Surrogate-model predictions

Q: What does ML-HSE06 give for a P_Si-Sr_Si pair in zinc blende Si0.5Ge0.5 (long-range-ordered alloy) (remark: shallow levels aren't counted)?
A: The (0/-1) CTL above the VBM is 0.49 eV.